Estimated by a model fitted to DFT

Compound  Theory  Remark  Work of separation [J/m²]
LaCd(111) (Pm-3m) on an Ag₂BaS₂(0001) (P-3m1) substrate  estimated r²SCAN+rVV10  this method failed a lab check: work of separation  2.23
TaGe₂(10-10) (P6₂22) on a NbGa₃(101) (I4/mmm) substrate  estimated r²SCAN+rVV10  -  3
ScAs(100) (Fm-3m) on a HfMo₂(110) (Fd-3m) substrate  estimated r²SCAN+rVV10  -  2.62
LaOF(100) (P4/nmm) on a MgSiAs₂(101) (I-42d) substrate  estimated r²SCAN+rVV10  -  1.15
Sn(101) (I4₁/amd) on a TmIn₃(110) (Pm-3m) substrate  estimated r²SCAN+rVV10  -  1.5
P4/mcc NbTe4(110) on P6/mmm NbAu2(10-10)  estimated r²SCAN+rVV10  -  2.41
AgGaTe₂(110) (I-42d) on a RbI(100) (Fm-3m) substrate  estimated r²SCAN+rVV10  -  0.18
CrB₄(001) (Pnnm) on an Ag(110) (Fm-3m) substrate  estimated r²SCAN+rVV10  -  2.19
YB₁₂(100) (Fm-3m) on a C(110) (Fd-3m) substrate  estimated r²SCAN+rVV10  this method failed a lab check: work of separation  5.41
Ga(010) on AlF3(11−20) (rhombohedral trifluoride structure)  estimated r²SCAN+rVV10  this method failed a lab check: a work of adhesion's change between two substrates  0.26
Ni₃C(10-14) (R-3c) on a CuRhO₂(10-14) (R-3m) substrate  estimated r²SCAN+rVV10  this method failed a lab check: work of separation  3.01
Li₂Te(111) (Fm-3m) on a NaH(100) (Fm-3m) substrate  estimated r²SCAN+rVV10  -  0.34
Nb₃Ge(110) (Pm-3n) on a HgCdO₂(11-1) (C2/m) substrate  estimated r²SCAN+rVV10  this method failed a lab check: work of separation  4.11
P63/mmc Tm(0001) on R-3m RbSmS2(0001)  estimated r²SCAN+rVV10  this method failed a lab check: work of separation  0.31
V₃Sb(100) (Pm-3n) on a Pt(111) (Fm-3m) substrate  estimated r²SCAN+rVV10  -  4.73
interface between Pt(111) and Re-terminated rhenium diboride-structured ReB₂(0001)  estimated r²SCAN+rVV10  this method has passed no lab check, and failed one on pairs that react  5.66
Mo(110) (Im-3m) on a SnF₃(110) (Fm-3m) substrate  estimated r²SCAN+rVV10  this method failed a lab check: work of separation  1.64
P4/mmm FePd(001) on Ibam Ti6Ge5(010)  estimated r²SCAN+rVV10  -  4.19
P-6m2 WC(11-20) on I-42d ZnSnSb2(110)  estimated r²SCAN+rVV10  this method failed a lab check: work of separation  2.04
interface between Sn(100) and molybdenum disilicide-structured MoSi₂(001)  estimated r²SCAN+rVV10  this method has passed no lab check, and failed one on pairs that react  1.59
YGe₃(010) (Cmcm) on a ScGe₂(021) (Cmcm) substrate  estimated r²SCAN+rVV10  -  2.17
ZrTe₂(0001) (P-3m1) on a MgCu₂(110) (Fd-3m) substrate  estimated r²SCAN+rVV10  -  1.31
YB₂(10-11) (P6/mmm) on a LaRh₂(111) (Fd-3m) substrate  estimated r²SCAN+rVV10  -  2.85
SrPd₂(110) (Fd-3m) on a Pt₃Si(10-1) (C2/m) substrate  estimated r²SCAN+rVV10  -  3.28
R-3m LaCuO2(01-12) on P21/c HfO2(111)  estimated r²SCAN+rVV10  -  1.47
V₅Si₃(110) (I4/mcm) on a BaTiO₃(010) (Amm2) substrate  estimated r²SCAN+rVV10  this method failed a lab check: work of separation  1.88
SrHfO₃(010) (Pnma) on a LaAsTe(001) (Pnma) substrate  estimated r²SCAN+rVV10  -  1.43
RuAl(110) on MgTiO3(0001) (ilmenite structure)  estimated r²SCAN+rVV10  this method failed a lab check: a work of adhesion's change between two substrates  0.94
I4/mmm TiGa3(112) on F-43m ZnS(110)  estimated r²SCAN+rVV10  this method failed a lab check: work of separation  0.91
ZrSiS(001) (P4/nmm) on a Pt₂B(0001) (P6₃/mmc) substrate  estimated r²SCAN+rVV10  -  1.65
Ag₃AsSe₃(11-20) (R3c) on a KDyS₂(0001) (R-3m) substrate  estimated r²SCAN+rVV10  -  0.45
Ru(0001) (P6₃/mmc) on a Lu(10-10) (P6₃/mmc) substrate  estimated r²SCAN+rVV10  -  4.27